Learned estimates of DFT results for materials that may not exist:

When FeGaCuMn (I-4m2, no. 119) is calculated with ML-HSE06, the predicted band gap is 0.00 eV.